ML estimates for real and hypothetical materials:

We ran ML-r2SCAN on Cu5Pt6Pd in P2/m and found that its modulus of elasticity in tension is 182 GPa.